Estimated by a model fitted to DFT

2H-AlN, O(N)-Zr(Al) complex | ML-HSE (remark: shallow levels aren't counted) | (0/−) level relative to the valence band maximum 4.83 eV
zinc-blende InP, interstitial Al (Al(i)) diffusion, singly positive | ML-estimated r²SCAN | migration barrier 1.2 eV
anatase TiO2, pair made of H in an interstitial position and vanadium in an interstitial position | ML-HSE (remark: shallow levels aren't counted) | (2+/+) level relative to the valence band maximum 3.36 eV
4H-SiC, Cl(i)-O(i) complex | estimated HSE | E_bind (isolated defects minus complex) for Cl(i) (q = +1) + O(i) (q = 0) → (Cl(i)–O(i)) (q = +1) 1.21 eV
wurtzite GaN, V(Ga)-Cu(i) complex | surrogate HSE | E_bind (isolated defects minus complex) for V(Ga) (q = +1) + Cu(i) (q = +1) → (V(Ga)–Cu(i)) (q = +2) 2.03 eV
fcc Rh, diffusion of Rh-site As via Rh vacancies | ML-predicted r²SCAN | migration barrier 1.47 eV
ZnTe (F-43m), Be on Zn's site next to a vacancy of Zn | estimated HSE | E_bind (isolated defects minus complex) for Be(Zn) (q = 0) + V(Zn) (q = -1) → (Be(Zn)–V(Zn)) (q = -1) 0.13 eV
fcc Ag, diffusion of Ag-site N via Ag vacancies | ML-predicted r²SCAN | migration barrier 0.86 eV
rock-salt TiC, diffusion of C-site Pd via C vacancies | ML-estimated r²SCAN | migration barrier 4.47 eV
fcc Ni, diffusion of Ni-site F via Ni vacancies | surrogate r²SCAN | migration barrier 0.98 eV
cubic Sc2O3 (Ia-3), Hf on Sc's site next to interstitial N | ML-predicted HSE | E_bind (isolated defects minus complex) for Hf(Sc) (q = +1) + N(i) (q = +1) → (Hf(Sc)–N(i)) (q = +2) -0.16 eV
rhombohedral perovskite LaAlO3, Li(La)-Sn(La) complex | surrogate HSE (remark: shallow levels aren't counted) | (+/0) level relative to the valence band maximum 0.59 eV
GaP (F-43m), B migration by the vacancy mechanism, zinc-blende, on Ga's site, paired with a vacancy of Ga, charge -3 | surrogate r²SCAN | migration barrier 2.38 eV
diamond-cubic Ge, Pd(Ge)-H(i) complex | ML-HSE | E_bind (isolated defects minus complex) for Pd(Ge) (q = 0) + H(i) (q = -1) → (Pd(Ge)–H(i)) (q = -1) 1.44 eV
bulk 2H-MoS2, interstitial Ca (Ca(i)) diffusion, doubly positive | ML-estimated r²SCAN | migration barrier 1.42 eV
m-HfO2, Hf(O)-N(i) complex | ML-estimated HSE | E_bind (isolated defects minus complex) for Hf(O) (q = +4) + N(i) (q = +1) → (Hf(O)–N(i)) (q = +5) 2.39 eV
antiferrodistortive SrTiO3, Y(Sr)-V(Sr) complex | ML-predicted HSE | E_bind (isolated defects minus complex) for Y(Sr) (q = +1) + V(Sr) (q = 0) → (Y(Sr)–V(Sr)) (q = +1) 0.01 eV
diamond cubic Si (Fd-3m), interstitial Mn next to interstitial Si | ML-HSE | E_bind (isolated defects minus complex) for neutral pair from neutral constituents 2.36 eV
bixbyite In2O3, S(O)-S(O) complex | ML-predicted HSE (remark: shallow levels aren't counted) | (6+/4+) level relative to the valence band maximum 0.43 eV
theta-Al2O3, Cl(O)-N(O) complex | ML-estimated HSE (remark: shallow levels aren't counted) | (2+/+) level relative to the valence band maximum 0.99 eV
cubic BAs (F-43m), Cu on B's site next to Ta on B's site | ML-predicted HSE | E_bind (isolated defects minus complex) for Fermi level in the middle of the gap 1.31 eV
bixbyite Y2O3, interstitial Mn (Mn(i)) diffusion, singly positive | estimated r²SCAN | migration barrier 0.76 eV
CoSi2 (Fm-3m), Lu migration by the vacancy mechanism, fluorite-type, on Si's site, paired with a vacancy of Si | estimated r²SCAN | migration barrier 2.35 eV
zinc-blende GaAs, P(Ga)-Si(As) complex | surrogate HSE | E_bind (isolated defects minus complex) for neutral pair from neutral constituents 1.62 eV
diamond (C), Se(C)-Li(i) complex | ML-predicted HSE | E_bind (isolated defects minus complex) for Se(C) (q = 0) + Li(i) (q = -1) → (Se(C)–Li(i)) (q = -1) 2.57 eV
wurtzite ZnO (P63mc), La on Zn's site next to Mn on Zn's site | ML-estimated HSE | E_bind (isolated defects minus complex) for neutral pair from neutral constituents 0.18 eV
h-BN, As(B)-P(B) complex | surrogate HSE (remark: shallow levels aren't counted) | (−/2−) level relative to the valence band maximum 5.05 eV
hexagonal La2O3, interstitial Lu (Lu(i)) diffusion, singly positive | ML-predicted HSE | migration barrier 1.15 eV
Cu2O (Pn-3m), F on O's site next to interstitial O | surrogate HSE | E_bind (isolated defects minus complex) for neutral pair from neutral constituents 1.02 eV
monoclinic ZrO2 (P2_1/c), B(Zr)-Sc(Zr) complex | estimated HSE | E_bind (isolated defects minus complex) for Fermi level at the conduction band minimum -0.17 eV
α-quartz SiO2 (P3221), interstitial C next to interstitial Cu | ML-HSE | E_bind (isolated defects minus complex) for C(i) (q = +2) + Cu(i) (q = +1) → (C(i)–Cu(i)) (q = +3) -1.63 eV
CuAu-I ordered InGaAs2, Mo(In)-C(i) complex, atomically ordered alloy | estimated HSE | E_bind (isolated defects minus complex) for Fermi level at the valence band maximum 0.05 eV